* YFeCu2O4 [P-3m1]: ML-r2SCAN+U energy separation to the next valence band of the same spin 0.000 eV